Machine-learning estimates, not calculations

compound, functional, remark, work of separation (WoS) [J/m^2]
tetragonal NbGa3 (001)/cubic TbHg (110) interface, estimated r2SCAN+rVV10, -, 2.5
orthorhombic Sb2Se3 (100)/cubic NaBr (110) interface, estimated r2SCAN+rVV10, -, 0.2
tetragonal Ta3B2 (100)/cubic PtAl (111) interface, estimated r2SCAN+rVV10, -, 4.8
rhombohedral Sb (0001)/rhombohedral MoB2 (01-12) interface, estimated r2SCAN+rVV10, -, 1.4
hexagonal Nd (0001)/rhombohedral Bi2Se3 (0001) interface, estimated r2SCAN+rVV10, this method failed a lab check: work of separation, 1.9
cubic Al (100)/tetragonal BaCu2O2 (100) interface, estimated r2SCAN+rVV10, this method failed a lab check: work of separation, 1.1
Pbcn Mo2C(010) on Pm-3m MgAu(111), estimated r2SCAN+rVV10, -, 2.8
W (110) [Im-3m]/tetragonal Rb2HgO2 (101) interface, estimated r2SCAN+rVV10, this method failed a lab check: work of separation, 0.3
hexagonal V2AlC (0001)/orthorhombic ScGe (001) interface, estimated r2SCAN+rVV10, -, 3.4
tetragonal SnO2 (100)/orthorhombic Ca2Si (001) interface, estimated r2SCAN+rVV10, -, 2.2
tetragonal MoSi2 (101)/hexagonal MnBi (10-10) interface, estimated r2SCAN+rVV10, -, 1.6
P63/mmc Ti3SiC2(10-12) on P6/mmm VB2(10-12), estimated r2SCAN+rVV10, -, 4.3